Ga5Hg2InTi2 (#62) was studied in ML-r2SCAN, where its E_f equals -0.2 eV/atom.
Within ML-r2SCAN, a dilute Ru impurity in Si (#141) is found to have a solution energy relative to the elemental solute of -0.4 eV.
a germanium selenide (001)/t-ZrO2 (101) junction was studied in ML-r²SCAN+rVV10 with HSE06 band edges, where its valence-band offset (film minus the substrate) equals 3.4 eV.
Within ML-r2SCAN, a neutral S vacancy in Na4Se3S (P3m1) (S-rich) is found to have an energy of formation of 1.0 eV.
amorphous Ga17Sb24Se59 was studied in ML-r²SCAN+rVV10 (remark: a learned potential made the glass), where its formation energy per atom equals -0.4 eV/atom.
Within ML-r2SCAN, Ag7NbO6 (#1) (temperature: 300) is found to have a mean κ_lat at 300 K with no phonon–isotope scattering (r2SCAN phonon BTE) of 0.8 W/mK.
FeSiTi (#62) was studied in ML-r2SCAN (remark: without LO-TO splitting), where its highest Γ-point phonon frequency equals 438 1/cm.
The (-212) surface of Gd2MgNi11O19 (P-1) was studied in ML-r²SCAN+U, where its specific surface energy equals 1.4 J/m2.
Bi2CrS4 (#12) was studied in ML-r2SCAN, where its electrical resistivity at 300 K equals 136 uOhm cm.
Within ML-r2SCAN, La10Mn2Be3Si5O30 (C2) is found to have an optical permittivity ε_opt of 3.9.
Within ML-HSE06, CuGeInTe4 (100) (#82) (from the bulk band edges) is found to have an ionization energy of 5.2 eV.
EuMnSn2 (#63) was studied in ML-PBEsol, where its electrical resistivity at 300 K equals 71 uOhm cm.